Sr4Y2MgIn2S10 (I4mm) | ML-r2SCAN+rVV10 | energy of the lowest plasmon mode: 1 eV
NiNb4Si (I422, #97) | ML-r²SCAN | energy of the lowest plasmon mode: 20 eV
RuInSb2 (P-1, #2) | ML-r²SCAN | energy of the lowest plasmon mode: 16 eV
WFeMg (Imma) | ML-r²SCAN | energy of the lowest plasmon mode: 18 eV
MgSi2Ni2AsIr6 (Pmmm, #47) | ML-r²SCAN | energy of the lowest plasmon mode: 22 eV
Ti3VN4 (Pm-3m) | ML-r²SCAN | energy of the lowest plasmon mode: 11 eV
TaNbCSb2 (P3m1) | ML-r2SCAN+rVV10 | energy of the lowest plasmon mode: 19 eV
CoPdSn2Te2 (P21/c) | ML-r²SCAN | energy of the lowest plasmon mode: 17 eV